# Approximate values from a learned model for real and hypothetical materials

Q: What does ML-r2SCAN+rVV10 with HSE06 band edges give for Fm-3m LaMg3(110) on R-3m B6As(10-11) (remark: this method failed a lab check)?
A: The E$_c$ − E$_F$ at the interface is 1.25 eV.

Task: estimate the ML-r2SCAN+rVV10 with HSE06 band edges result for a Nb$_2$GaC (0001) contact to ferroelectric orthorhombic HfO$_2$ (100) (remark: this method failed a lab check).
Answer: E$_c$ − E$_F$ at the interface 1.54 eV

Task: estimate the ML-r2SCAN+rVV10 with HSE06 band edges result for a ScNi$_2$ (111) contact to MgAl$_2$Se$_4$ (0001) (remark: this method failed a lab check).
Answer: E$_c$ − E$_F$ at the interface 0.17 eV

Q: What does ML-r2SCAN+rVV10 with HSE06 band edges give for a Mo$_2$C (101) contact to Ga$_3$PO$_7$ (11-20) (remark: this method failed a lab check)?
A: The E$_c$ − E$_F$ at the interface is 1.43 eV.

Q: What does ML-r2SCAN+rVV10 with HSE06 band edges give for P4/nmm ZrS(001) on I-42d ZnSnAs2(100) (remark: this method failed a lab check)?
A: The E$_c$ − E$_F$ at the interface is 0.17 eV.

Task: estimate the ML-r2SCAN+rVV10 with HSE06 band edges result for a Ta$_2$B (001) contact to TaBO$_4$ (110) (remark: this method failed a lab check).
Answer: E$_c$ − E$_F$ at the interface 1.09 eV

Task: estimate the ML-r2SCAN+rVV10 with HSE06 band edges result for a TiSb$_2$ (110) contact to FeP$_2$ (001) (remark: this method failed a lab check).
Answer: E$_c$ − E$_F$ at the interface 0.73 eV

Q: What does ML-r2SCAN+rVV10 with HSE06 band edges give for Fm-3m Pt(100) on Pbca ZnAs(010) (remark: this method failed a lab check)?
A: The E$_c$ − E$_F$ at the interface is 0.86 eV.

Task: estimate the ML-r2SCAN+rVV10 with HSE06 band edges result for a Mo (110) contact to FeGa$_3$ (101) (remark: this method failed a lab check).
Answer: E$_c$ − E$_F$ at the interface 0.38 eV

Task: estimate the ML-r2SCAN+rVV10 with HSE06 band edges result for a Ta$_5$B$_6$ (010) contact to hexagonal CdS (0001)A (remark: this method failed a lab check).
Answer: E$_c$ − E$_F$ at the interface 0.26 eV

Q: What does ML-r2SCAN+rVV10 with HSE06 band edges give for a δ-NbN (100) contact to Ba$_2$HfS$_4$ (110) (remark: this method failed a lab check)?
A: The E$_c$ − E$_F$ at the interface is -0.36 eV.

Task: estimate the ML-r2SCAN+rVV10 with HSE06 band edges result for P63/mmc V2AlC(0001) on F-43m CdSe(111)A, fit 3 (remark: this method failed a lab check).
Answer: E$_c$ − E$_F$ at the interface -0.08 eV

Q: What does ML-r2SCAN+rVV10 with HSE06 band edges give for a LaS (100) contact to Pd$_3$P$_2$S$_8$ (0001) (remark: this method failed a lab check)?
A: The E$_c$ − E$_F$ at the interface is 0.63 eV.

Task: estimate the ML-r2SCAN+rVV10 with HSE06 band edges result for a fcc Co (110) contact to TiO$_2$ (110) [P4$_2$/mnm], lattice match 2 (remark: this method failed a lab check).
Answer: E$_c$ − E$_F$ at the interface 0.48 eV

Q: What does ML-r2SCAN+rVV10 with HSE06 band edges give for P63/mmc TiSe(10-10) on P21/c TaON(100) (remark: this method failed a lab check)?
A: The E$_c$ − E$_F$ at the interface is 0.31 eV.

Q: What does ML-r2SCAN+rVV10 with HSE06 band edges give for a Ti$_3$Al (0001) contact to MoSe$_2$ (0001), lattice match 2 (remark: this method failed a lab check)?
A: The E$_c$ − E$_F$ at the interface is 0.59 eV.

Task: estimate the ML-r2SCAN+rVV10 with HSE06 band edges result for an Au (100) contact to KZnF$_3$ (110) (remark: this method failed a lab check).
Answer: E$_c$ − E$_F$ at the interface 2.33 eV

Task: estimate the ML-r2SCAN+rVV10 with HSE06 band edges result for P6/mmm YSi2(10-10) on P-421m AgYTe2(100) (remark: this method failed a lab check).
Answer: E$_c$ − E$_F$ at the interface 0.86 eV

Task: estimate the ML-r2SCAN+rVV10 with HSE06 band edges result for a LiPb (10-11) contact to Ca$_3$V$_2$O$_8$ (100) (remark: this method failed a lab check).
Answer: E$_c$ − E$_F$ at the interface 0.47 eV

Task: estimate the ML-r2SCAN+rVV10 with HSE06 band edges result for Fm-3m Pd(111) on F-43m TaRuBi(100) (remark: this method failed a lab check).
Answer: E$_c$ − E$_F$ at the interface 0.42 eV

Q: What does ML-r2SCAN+rVV10 with HSE06 band edges give for a Sn (101) contact to MgPSe$_3$ (0001) (remark: this method failed a lab check)?
A: The E$_c$ − E$_F$ at the interface is 0.76 eV.

Q: What does ML-r2SCAN+rVV10 with HSE06 band edges give for a TiSi$_2$ (010) [Cmcm] contact to ZrGeO$_4$ (001) (remark: this method failed a lab check)?
A: The E$_c$ − E$_F$ at the interface is 1.10 eV.

Task: estimate the ML-r2SCAN+rVV10 with HSE06 band edges result for a TaN (10-10) [P-62m] contact to SnS (100) (remark: this method failed a lab check).
Answer: E$_c$ − E$_F$ at the interface 0.14 eV

Q: What does ML-r2SCAN+rVV10 with HSE06 band edges give for a SrHg (110) contact to SiGe (110) (remark: this method failed a lab check)?
A: The E$_c$ − E$_F$ at the interface is 0.83 eV.

Q: What does ML-r2SCAN+rVV10 with HSE06 band edges give for Fm-3m TaC(100) on Pnna GeAsSe(001) (remark: this method failed a lab check)?
A: The E$_c$ − E$_F$ at the interface is 0.56 eV.

Q: What does ML-r2SCAN+rVV10 with HSE06 band edges give for I4/mcm Nb5Ge3(211) on C2/c VS4(11-1) (remark: this method failed a lab check)?
A: The E$_c$ − E$_F$ at the interface is 1.00 eV.

Q: What does ML-r2SCAN+rVV10 with HSE06 band edges give for a Mo$_2$C (010) contact to Cu$_2$ZnSiS$_4$ (110) (remark: this method failed a lab check)?
A: The E$_c$ − E$_F$ at the interface is 1.46 eV.

Task: estimate the ML-r2SCAN+rVV10 with HSE06 band edges result for a NbAs (001) contact to Cs$_2$CaH$_4$ (001) [I4/mmm] (remark: this method failed a lab check).
Answer: E$_c$ − E$_F$ at the interface 0.52 eV

Task: estimate the ML-r2SCAN+rVV10 with HSE06 band edges result for a ZrTe (11-20) contact to tetragonal ZrO$_2$ (001) (remark: this method failed a lab check).
Answer: E$_c$ − E$_F$ at the interface 0.87 eV

Q: What does ML-r2SCAN+rVV10 with HSE06 band edges give for Pm-3m SrHg(110) on P-3m1 Sm2O2S(0001) (remark: this method failed a lab check; 4f levels left out)?
A: The E$_c$ − E$_F$ at the interface is 0.73 eV.

Q: What does ML-r2SCAN+rVV10 with HSE06 band edges give for a Sr$_2$Nb$_5$O$_9$ (001) contact to Sb$_2$Se$_3$ (101), lattice match 2 (remark: this method failed a lab check)?
A: The E$_c$ − E$_F$ at the interface is 0.07 eV.

Task: estimate the ML-r2SCAN+rVV10 with HSE06 band edges result for I4/mmm HfH2(112) on C2/c KTa3O8(010) (remark: this method failed a lab check).
Answer: E$_c$ − E$_F$ at the interface 0.23 eV